formula & space group & method & predicted band gap [eV] \\
\hline
Cu(AsH$_3$)$_2$F·2NH$_3$ & Pnna & ML-HSE06 hybrid DFT & 3.30 \\